Neural-network predictions for real and hypothetical materials (not first-principles results)

We ran ML-HSE06 on Nb vacancy in Ta2Nb3SbO15 (I-42d) (remark: further charges may be stable) and found that its (0/-) CTL above the VBM is 1.71 eV. When tin tungstate (010)/ScCuS2 (100) [Pnma] is calculated with ML-r2SCAN+rVV10 (remark: this method failed a lab check), the ideal work of separation is 0.44 J/m². We ran ML-r2SCAN on amorphous Ga39Sn27In18Zn16 oxide (remark: a learned potential made the glass) and found that its dielectric constant κ (static) is 13.8. We ran ML-r2SCAN+rVV10 on a-In9Ag (remark: a learned potential made the glass) and found that its mass density ρ_m is 6.64 g cm⁻³. We ran ML-r2SCAN+rVV10 on melt-quenched amorphous Si15.1Te7.4Bi6.4Nb4.7O66.4 (remark: a learned potential made the glass) and found that its Young's modulus E is 55 GPa. When a Pt3Si/a-HfSiO4 stack, with 7 O/nm² at the interface is calculated with ML-r2SCAN (remark: a learned potential made the glass; this method failed a lab check), the effective gate work function φ_m,eff is 6.07 eV. We ran ML-r2SCAN on NaCa4Al3Zn2O11 (R3m) (remark: without LO-TO splitting) and found that its ω_max(Γ) is 864 cm⁻¹. We ran ML-HSE06 on the (10-10) surface of RaCa2O3 (P-3m1) (from the bulk band edges) and found that its IP is 4.11 eV. We ran ML-r2SCAN+rVV10 with HSE06 band edges on P42/mnm MoO2(100) on P-3m1 MgI2(0001) (remark: this method failed a lab check) and found that its Schottky barrier to the conduction band is 3.40 eV. When ZrNa3Te2Cl6 (P21/c, no. 14) is calculated with ML-r2SCAN+rVV10, the m_e* is 3.3 mₑ. When MnPS3 in bilayer form is calculated with ML-r2SCAN+rVV10 (remark: this method failed a lab check), the W_sep is 0.247 J/m². We ran ML-r2SCAN+U on V and O on each other's sites in V6O11 (Cmcm, no. 63) (charge: 0) and found that its energy cost of swapping two nearby atoms is 7.87 eV. We ran ML-r2SCAN with HSE06 band edges on ScCu2Ga in contact with gallium nitride (10-10) (remark: this method failed a lab check) and found that its Schottky barrier to the conduction band is 0.75 eV. We ran an ML model of a dielectric-dependent hybrid with spin–orbit coupling on Ba0.5Ca0.5Hf0.25Sn0.75O3/KNb0.25Sb0.75O3 on PbHfO3(001) (remark: this method failed a lab check) and found that its valence band discontinuity ΔE_v (positive if higher in the first layer) is -0.34 eV. We ran ML-r2SCAN on BaB8O11(OH)4 (P21) and found that its modulus of rigidity (G) is 31.0 GPa. When In0.125Al0.6875Ga0.1875N/Ga0.625Al0.375N, strained to In0.08Ga0.92N (0001) is calculated with ML-HSE06 with spin–orbit coupling (remark: this method failed a lab check), the conduction band discontinuity ΔE_c (positive if higher in the second layer) is 0.00 eV. When P-62m Pd2Si(10-10) on I-42d SiO2(001) is calculated with ML-r2SCAN+rVV10 with HSE06 band edges (remark: this method failed a lab check), the Schottky barrier to the conduction band is 3.58 eV. When As substituting for S in BiS2 (C2/m, no. 12) (in the growth that favours it most) is calculated with ML-r2SCAN+rVV10 with HSE06 band edges (remark: further charges may be stable), the formation energy with the Fermi level at midgap is 1.29 eV. When β-Ga2O3/β-Ga1.75Al0.25O3, strained to β-Al1.25Ga0.75O3 (−201) is calculated with an ML model of a dielectric-dependent hybrid with spin–orbit coupling (remark: this method failed a lab check), the conduction band discontinuity ΔE_c (positive if higher in the second layer) is 0.20 eV. We ran ML-r2SCAN on Pt8Ni2Mn (C2/m, no. 12) and found that its heat of formation is -0.21 eV/atom. We ran ML-r2SCAN on a largely disordered LaW/a-ZrO2 stack (remark: a learned potential made the glass) and found that its unrelaxed work of adhesion is 4.10 J/m². We ran ML-r2SCAN on Sr2LaSb2O7Cl (P1) (remark: without LO-TO splitting) and found that its ω_max(Γ) is 717 cm⁻¹. When RhBi in contact with zinc selenide (001) is calculated with ML-r2SCAN, the interfacial energy per unit area (γ_int) is 0.72 J/m². When the Y12Ag3Mn (113) surface (P4/mmm, no. 123) is calculated with ML-PBEsol, the surface energy γ is 1.11 J/m².